# Properties predicted by machine learning for possibly hypothetical materials

ML-r2SCAN gives Te-doped Al at 550 K a free energy change per solute atom on segregation from the bulk to grain boundaries of -1.09 eV.
ML-r2SCAN gives Ga-doped Ir at 600 K a free energy change per solute atom on segregation from the bulk to grain boundaries of -0.43 eV.